Estimates, from a fitted model

# ML-estimated refractive index; ML-estimated modulus of elasticity [GPa]
GdHS2O8 | 1.6 68
orthorhombic lithium gallium titanium oxide (LiGaTiO4) [Pbcm] | 2.1 182
zirconium manganese chloride (ZrMnCl6) | 1.8 22.7
CsCuF3 [P63/mmc] | 1.5 40.7
TiOSe | 3.1 77
chromium iron cobalt oxide (Cr2Fe2CoO7) | 2.5 194
CoHfB2O6 | 1.9 209
Cs2CuCl2.87Br1.13 | 1.8 16.1